# Estimates from a network trained on simulations (not calculations)

According to ML-DFT-r2SCAN, Y₆BiAs₃Se₂ (C2/m) has an ωp of 3.8 eV.

At the ML-DFT-r2SCAN level, Li2PbGeO4 (Pmn21) shows an electron band mass of 0.7 m₀.

According to ML-r2SCAN+rVV10, Ge₇H₉SBr₇O₁₁ (P1̄) has a formation energy of -1.0 eV per atom.

At the ML-DFT-r2SCAN level, ScRh₄Ga₃ (R3̄m) shows an estimated VBM–CBM gap of 0.0 eV.

According to ML-DFT-r2SCAN, RbLi₂NbO₄(121) (Imm2) has a surface formation energy of 0.5 J/m^2.

According to ML-r2SCAN+rVV10, AgMg(110) on MgCO3(10−14) (calcite structure) (remark: this method failed a lab check) has a work of interfacial separation per unit area of 0.5 J/m^2.

At the ML-DFT-r2SCAN level, the (010) facet of sodium disilicate (Na₂Si₂O₅) (P2₁/c) shows a surface formation energy of 0.7 J/m^2.

At the ML-DFT-HSE06 level, the point defect As(N) in ordered Ga₀.₇₅Al₀.₂₅N (P4̄3m) (remark: further charges may be stable) shows a (0/+1) CTL above the VBM of 0.9 eV.

According to ML-DFT-r2SCAN, the crystalline RuZrN₂/amorphous HfO₂ interface (remark: a learned potential made the glass) has a rigid work of separation of 2.4 J/m^2.

According to ML-DFT-r2SCAN, YNiPd₂Ga₄ (R3̄m) has an estimated VBM–CBM gap of 0.0 eV.

At the ML-r2SCAN+rVV10 with HSE06 band edges level, BaTe(100) (Fm3̄m) covered by PtSe₂(0001) (P3̄m1) (remark: this method failed a lab check) shows an n-type Schottky barrier height of 1.7 eV.

At the ML-DFT-HSE06 level, Ca₆Bi₃P(010) (C2/m) (from the bulk band edges) shows an ionization energy of 3.5 eV.